Machine-learning estimates, not calculations

Compound, Space group, System, Method, Result
3C-SiC, "F-43m, No. 216", defect pair of substitutional zinc on the silicon site and substitutional zinc on the carbon site, ML-HSE06, binding energy E_b (energy released on pairing) for (Zn_C-Zn_Si)^× from Zn_C^• + Zn_Si′ 2.45 eV
θ-Al2O3, C2/m, Y on Al's site next to interstitial Mn, ML-HSE06, binding energy E_b (energy released on pairing) for (Y_Al-Mn_i)^• from Y_Al^× + Mn_i^• 0.19 eV
HfO2, Pca21, Mo on Hf's site next to Ti on Hf's site, surrogate HSE06, binding energy E_b (energy released on pairing) for Fermi level at the host's own trapped hole's level -0.07 eV
wurtzite GaN, -, defect pair of substitutional tungsten on the gallium site and substitutional carbon on the gallium site, ML-estimated HSE06, binding energy E_b (energy released on pairing) for Fermi energy at the conduction band edge 1.04 eV
beta-Ga2O3, -, defect pair of substitutional tungsten on the gallium site and substitutional iron on the gallium site, ML-HSE06, binding energy E_b (energy released on pairing) for (Fe_Ga-W_Ga)^• from Fe_Ga^× + W_Ga^• -0.01 eV